Machine-learning estimates, not calculations

{"compound": "film of MgB₂(101̄1) on BaWO₄(101)", "method": "ML-predicted r2SCAN+rVV10", "remark": "this method failed a lab check: work of separation", "work per unit area to separate the interface into two free surfaces [J/m²]": 0.56}
{"compound": "film of Cs(110) on Zr₃AlN(021)", "method": "ML-predicted r2SCAN+rVV10", "work per unit area to separate the interface into two free surfaces [J/m²]": 0.83}
{"compound": "I4/mcm Ir3Si(001) on Pm-3m YMg(100)", "method": "ML-predicted r2SCAN+rVV10", "work per unit area to separate the interface into two free surfaces [J/m²]": 4.73}
{"compound": "Fm-3m Rb2Te(110) on R-3m CuInO2(01-12)", "method": "ML-predicted r2SCAN+rVV10", "work per unit area to separate the interface into two free surfaces [J/m²]": 0.79}
{"compound": "Fm-3m Ag(100) on Pm-3m YB6(111)", "method": "ML-predicted r2SCAN+rVV10", "work per unit area to separate the interface into two free surfaces [J/m²]": 1.48}
{"compound": "film of Cu(111) on ZrGe(010)", "method": "ML-predicted r2SCAN+rVV10", "work per unit area to separate the interface into two free surfaces [J/m²]": 2.79}
{"compound": "Ir(001) on PdSi(011) (MnP structure)", "method": "ML-predicted r2SCAN+rVV10", "remark": "this method has passed no lab check, and failed one on pairs that react", "reversible work per unit area to separate the interface into two free surfaces [J/m²]": 4.43}
{"compound": "film of YbHg(111) on Ti(101̄1)", "method": "ML-predicted r2SCAN+rVV10", "work per unit area to separate the interface into two free surfaces [J/m²]": 2.53}
{"compound": "film of LaPt₂(111) on YIr₂(111)", "method": "ML-predicted r2SCAN+rVV10", "work per unit area to separate the interface into two free surfaces [J/m²]": 4.19}
{"compound": "P4/mmm PdHg(101) on P63mc MoN(10-11)", "method": "ML-predicted r2SCAN+rVV10", "work per unit area to separate the interface into two free surfaces [J/m²]": 2.29}
{"compound": "C2/m As2Te3(001) on P-3m1 Sm2O2Se(01-11)", "method": "ML-predicted r2SCAN+rVV10", "work per unit area to separate the interface into two free surfaces [J/m²]": 0.36}
{"compound": "Sc(0001)/lithiophosphate-structured Li₃PO₄(010) interface", "method": "ML-predicted r2SCAN+rVV10", "remark": "this method failed a lab check: a work of adhesion's change between two substrates", "reversible work per unit area to separate the interface into two free surfaces [J/m²]": 0.9}
{"compound": "film of Ta₂C(011̄1) on AgAlO₂(101̄0)", "method": "ML-predicted r2SCAN+rVV10", "remark": "this method failed a lab check: work of separation", "work per unit area to separate the interface into two free surfaces [J/m²]": 1.98}
{"compound": "film of InBi(102) on RuGa₂(111)", "method": "ML-predicted r2SCAN+rVV10", "remark": "this method failed a lab check: work of separation", "work per unit area to separate the interface into two free surfaces [J/m²]": 1.3}
{"compound": "film of TiGa₃(112) on NbRh₃(100)", "method": "ML-predicted r2SCAN+rVV10", "work per unit area to separate the interface into two free surfaces [J/m²]": 4.21}
{"compound": "P63/mmc TiSe(10-10) on Fm-3m Ag(111)", "method": "ML-predicted r2SCAN+rVV10", "work per unit area to separate the interface into two free surfaces [J/m²]": 1.04}